Surrogate-model predictions

crystal; theory; remark; work of separation [J/m^2]
F-43m InP(110) on I-42d MgGeAs2(001); ML-r2SCAN+rVV10; -; 1.3
hafnium dodecaboride (110) [Fm-3m] on an AlTi4N3 (0001) [P6_3/mmc] substrate; ML-r2SCAN+rVV10; -; 5.58
sodium sulfide (111) [Fm-3m] on a lanthanum copper oxyselenide (102) [P4/nmm] substrate; ML-r2SCAN+rVV10; -; 0.45
dicobalt boride (101) [I4/mcm] on a MgAl2Se4 (0001) [R-3m] substrate; ML-r2SCAN+rVV10; this method failed a lab check: work of separation; 0.59